Estimates from a network trained on simulations for materials that may not exist (not calculations):

With ML-r²SCAN, we obtain for monoclinic Ta₂La₂O₇F₂ (No. 12) an estimated energy band gap of 3.86 eV.
Calculations on Ca6Ir5Si7 (P63/mcm) with ML-r²SCAN yield an estimated energy band gap of 0.00 eV.
Calculations on Ta3ZnGe (P-1) with ML-r²SCAN yield an estimated energy band gap of 0.00 eV.
With ML-r²SCAN, we obtain for monoclinic Al₃Cr₄Nb₂S₃ (No. 15) an estimated energy band gap of 0.00 eV.